Properties predicted by machine learning for real and hypothetical materials (not simulated directly):

- Ca2CrHfO6 (space group P21/c): ML-r2SCAN+U shifted to the HSE06 gap long-wavelength Δn 0.097
- Al₂Br₆DyP (space group #13): ML-r2SCAN+rVV10 shifted to the HSE06 gap long-wavelength Δn 0.054
- FLaO₆TmW (space group #189): ML-r2SCAN shifted to the HSE06 gap long-wavelength Δn 0.133
- Ca₃Cl₈Li₂ (space group #64): ML-r2SCAN+rVV10 shifted to the HSE06 gap long-wavelength Δn 0.0094
- Br₇InNaTaTe (space group #15): ML-r2SCAN+rVV10 shifted to the HSE06 gap long-wavelength Δn 0.155
- ordered Ba₀.₈Ca₀.₂Se (space group #139): ML-r2SCAN+rVV10 shifted to the HSE06 gap long-wavelength Δn 0.0056
- B₂MgO₈Sn₂ (space group #2): ML-r2SCAN+rVV10 shifted to the HSE06 gap long-wavelength Δn 0.063
- H₈C₁₄S₅Cl₂O₉ (space group #20): ML-r2SCAN+rVV10 shifted to the HSE06 gap long-wavelength Δn 0.32